Estimated by a model fitted to DFT

According to estimated HSE06, the nearest-neighbour configuration of the Si_Hf substitutional defect and an extra Co atom between lattice sites in HfO2 (Pca21) has a binding energy (attraction positive) for Si_Hf(0) + Co_i(+2) → Si_Hf–Co_i(+2) of 1.17 eV. At the ML-predicted HSE06 level, the O_N-Re_Ga pair in wurtzite GaN shows an association energy for O_N(+1) + Re_Ga(0) → O_N–Re_Ga(+1) of 0.23 eV. According to ML-HSE06, a nearest-neighbor pair of an O_i interstitial and substitutional Fe on the Al sublattice in α-Al2O3 (remark: shallow levels aren't counted) has a -3/-4 thermodynamic level (from VBM) of 8.03 eV. According to ML-HSE06, the nearest-neighbour pair of the F-on-O substitution and Na at a site normally held by Si in orthorhombic Si2N2O has a binding energy for E_F pinned at the valence band's top of 1.19 eV. According to estimated r2SCAN, vacancy-mediated Sn_Cd (V_Cd partner) with charge 0 in CdTe (zinc-blende) has a migration enthalpy of 1.48 eV. At the ML-estimated HSE06 level, Ti on the Al sublattice with the K interstitial as its nearest neighbour in rhombohedral LaAlO3 shows a binding energy in the neutral charge state of 0.17 eV. At the ML-estimated HSE06 level, a complex of Cu substituting for Zr and La substituting for Zr in monoclinic ZrO2 (remark: shallow levels aren't counted) shows a -3/-4 charge-state transition energy above the VBM of 3.36 eV. According to surrogate HSE06, substitutional Ga on the Zn site and an interstitial H atom on neighbouring sites in zinc-blende ZnSe has an energy gain upon Ga_Zn(+1) + H_i(+1) → Ga_Zn–H_i(+2) of -0.3 eV.